Formula & Theory & Remark & Unrelaxed interfacial separation energy per unit area [J m⁻²] \\
\hline
Tc3Ru on top of SiO2 & ML-r²SCAN & a learned potential made the glass & 1.25 \\
YCo on amorphous HfO2 & ML-r²SCAN & a learned potential made the glass & 3.15 \\
crystalline Mo3WC4 on top of Al2O3 & ML-r²SCAN & a learned potential made the glass & 0.88 \\
Co3Mn on top of Al2O3 & ML-r²SCAN & a learned potential made the glass & 1.75 \\
Ba3Ir on top of SiO2 & ML-r²SCAN & a learned potential made the glass & 2.34 \\
crystalline V3ZrC4 on top of Al2O3 & ML-r²SCAN & a learned potential made the glass & 1.12 \\
Sr3Ir on top of SiO2 & ML-r²SCAN & a learned potential made the glass & 2.38 \\
crystalline PdRu on amorphous Al2O3 & ML-r²SCAN & a learned potential made the glass & 1.20 \\
largely disordered La3Cu on top of Al2O3 & ML-r²SCAN & a learned potential made the glass & 3.76 \\
crystalline W3ScN4 on top of ZrO2, interfacial oxygen 2 nm⁻² & ML-r²SCAN & a learned potential made the glass & 3.91 \\
W3Zn on top of HfO2 & ML-r²SCAN & a learned potential made the glass & 1.91 \\
Cu3Os on top of ZrO2 & ML-r²SCAN & a learned potential made the glass & 1.36 \\
V3Y on top of HfO2 & ML-r²SCAN & a learned potential made the glass & 3.51 \\
crystalline AgTi on top of HfO2, interfacial oxygen 7 nm⁻² & ML-r²SCAN & a learned potential made the glass & 3.81 \\
crystalline Ni3Al on top of ZrO2 & ML-r²SCAN & a learned potential made the glass & 1.83 \\
crystalline Ta3AgC4 on top of SiO2 & ML-r²SCAN & a learned potential made the glass & 0.70 \\
Fe3Ti on top of HfO2 & ML-r²SCAN & a learned potential made the glass & 3.20 \\
crystalline Sb3V on amorphous HfO2 & ML-r²SCAN & a learned potential made the glass & 0.59 \\
largely disordered NiPb on amorphous HfO2 with 4.5 O/nm² between them & ML-r²SCAN & a learned potential made the glass & 1.73 \\
Ta3Pb on top of HfO2 & ML-r²SCAN & a learned potential made the glass & 0.95 \\
largely disordered TiZr on top of ZrO2, interfacial oxygen 4.5 nm⁻² & ML-r²SCAN & a learned potential made the glass & 4.11 \\
crystalline NbMgC2 on amorphous HfO2 & ML-r²SCAN & a learned potential made the glass & 3.03 \\
TaPt on top of HfO2 & ML-r²SCAN & a learned potential made the glass & 3.06 \\
V3Tl on top of Al2O3 & ML-r²SCAN & a learned potential made the glass & 0.85 \\
crystalline Zr on top of HfSiO4 & ML-r²SCAN & a learned potential made the glass & 3.08 \\
Zn3Ir on amorphous HfO2 & ML-r²SCAN & a learned potential made the glass & 1.27 \\
Ti3La on top of HfO2, interfacial oxygen 2 nm⁻² & ML-r²SCAN & a learned potential made the glass & 3.54 \\
Pt3La on top of ZrO2 & ML-r²SCAN & a learned potential made the glass & 2.52 \\
crystalline HfRe on top of HfO2 & ML-r²SCAN & a learned potential made the glass & 4.18 \\
largely disordered SrTa on top of HfO2 & ML-r²SCAN & a learned potential made the glass & 3.20 \\
crystalline Ag3TiN4 on top of HfO2, interfacial oxygen 7 nm⁻² & ML-r²SCAN & a learned potential made the glass & 3.07 \\
Mo3Sb on amorphous HfSiO4 & ML-r²SCAN & a learned potential made the glass & 0.41 \\